Ga₂Bi₂Mo₃O₁₄ (space group R3m, no. 160), single Ga ↔ Mo site swap, charge: 0 by ML-r2SCAN meta-GGA => antisite pair formation energy (nearby sites) 1.38 eV
Nd₃BiO₇ (space group Cmc2₁, no. 36), single Nd ↔ Bi site swap, charge: 0 by ML-r2SCAN meta-GGA => antisite pair formation energy (nearby sites) 1.50 eV
MgAlPS (space group P1̄, no. 2), single Al ↔ Mg site swap, charge: 0 by ML-r2SCAN meta-GGA => antisite pair formation energy (nearby sites) 0.87 eV
Mg₂Ge₇WAu₆ (space group R3̄m, no. 166), single Ge ↔ W site swap, charge: 0 by ML-r2SCAN meta-GGA => antisite pair formation energy (nearby sites) 1.46 eV